Approximate values from a learned model for materials that may not exist (not first-principles results).

Crystal	Symmetry	Case	Theory	Remark	(0/+1) charge transition level above the VBM [eV]
AgMg$_2$InTe$_4$	I-42m, no. 121	Y at the Ag position (YAg)	ML-r²SCAN+rVV10 with HSE06 band edges	further charges may be stable	1.80
Au$_3$PS$_4$	I-42m, no. 121	B at the Au position (BAu)	ML-r²SCAN with HSE06 band edges	further charges may be stable	0.56